Neural-network predictions for real and hypothetical materials (not calculations)

lead oxide Pb2O [P-1] by ML-r2SCAN+rVV10 → heat of formation -0.79 eV per atom